Surrogate-model predictions

tetragonal AgInSe$_2$ (101)/cubic CeO$_2$ (110) by ML-predicted r2SCAN+rVV10 → interface separation energy 0.54 J m⁻²
RuAl(110) on N-ended TaN(11−21) (ε-TaN structure) by ML-predicted r2SCAN+rVV10 (remark: this method has passed no lab check, and failed one on pairs that react) → work of interfacial separation per unit area 3.32 J m⁻²
rhombohedral MgTiO$_3$ (01-12)/rhombohedral ZnSnF$_6$ (01-12) by ML-predicted r2SCAN+rVV10 → interface separation energy 1.21 J m⁻²
cubic GaSb (110)/hexagonal Na$_3$P (0001) by ML-predicted r2SCAN+rVV10 → interface separation energy 0.39 J m⁻²
interface between Fe (110) and SnO$_2$ (101) by ML-predicted r2SCAN+rVV10 (remark: this method failed a lab check: a work of adhesion's change between two substrates) → work of interfacial separation per unit area 2.9 J m⁻²
tetragonal TiSb$_2$ (112)/Fe2P-type Pd$_2$Si (11-21) by ML-predicted r2SCAN+rVV10 → interface separation energy 2.03 J m⁻²
orthorhombic NiGe (101)/hexagonal Be (10-11) by ML-predicted r2SCAN+rVV10 → interface separation energy 3.26 J m⁻²
orthorhombic IrSi (010)/rhombohedral SbI$_3$ (0001) by ML-predicted r2SCAN+rVV10 (remark: this method failed a lab check: work of separation) → interface separation energy 0.59 J m⁻²
cubic Ta$_3$Al$_2$C (110)/cubic Ca (100) by ML-predicted r2SCAN+rVV10 → interface separation energy 2.33 J m⁻²
cubic TiN (100)/tetragonal BaS$_3$ (100) by ML-predicted r2SCAN+rVV10 (remark: this method failed a lab check: work of separation) → interface separation energy 0.65 J m⁻²
P-6m2 MoP(10-10) on P42/mnm IrO2(100) by ML-predicted r2SCAN+rVV10 → interface separation energy 2.72 J m⁻²
face-centered cubic Ag (111)/tetragonal CdSnAs$_2$ (110) by ML-predicted r2SCAN+rVV10 (remark: this method failed a lab check: work of separation) → interface separation energy 1.22 J m⁻²
P4/mmm SrNb4O6(001) on Pnma LaAsTe(101) by ML-predicted r2SCAN+rVV10 (remark: this method failed a lab check: work of separation) → interface separation energy 1.21 J m⁻²
hexagonal Cd (10-10)/β-Mg$_2$Si (110) by ML-predicted r2SCAN+rVV10 (remark: this method failed a lab check: work of separation) → interface separation energy 1.19 J m⁻²
interface between Ga (010) and LaScO$_3$ (001) by ML-predicted r2SCAN+rVV10 (remark: this method failed a lab check: a work of adhesion's change between two substrates) → work of interfacial separation per unit area 1.11 J m⁻²
tetragonal VNi$_3$ (112)/tetragonal Sn (110) by ML-predicted r2SCAN+rVV10 → interface separation energy 2.8 J m⁻²
cubic LaMg (100)/cubic HfW$_2$ (111) by ML-predicted r2SCAN+rVV10 → interface separation energy 3.03 J m⁻²
interface between Pb (111) and Co-ended CoSi (111) by ML-predicted r2SCAN+rVV10 (remark: this method has passed no lab check, and failed one on pairs that react) → work of interfacial separation per unit area 1.6 J m⁻²
hexagonal Zr$_5$Ge$_3$ (0001)/tetragonal La$_2$O$_2$Te (101) by ML-predicted r2SCAN+rVV10 (remark: this method failed a lab check: work of separation) → interface separation energy 1.65 J m⁻²
Cmcm Fe3Al2Si4(010) on Fd-3m Y2Ti2O7(110) by ML-predicted r2SCAN+rVV10 (remark: this method failed a lab check: work of separation) → interface separation energy 1.9 J m⁻²
P63/mmc Ti2GaN(0001) on R-3 ZnGeO3(0001) by ML-predicted r2SCAN+rVV10 (remark: this method failed a lab check: work of separation) → interface separation energy 2.65 J m⁻²
I4/mcm Zr2Ni(101) on Fm-3m Pt(100) by ML-predicted r2SCAN+rVV10 → interface separation energy 6.07 J m⁻²
F-43m CdSe(110) on Pnma LaGaO3(001) by ML-predicted r2SCAN+rVV10 → interface separation energy 0.74 J m⁻²
P63/mmc SrCuAs(11-20) on P-3m1 Ge2Sb2Te5(0001) by ML-predicted r2SCAN+rVV10 → interface separation energy 0.67 J m⁻²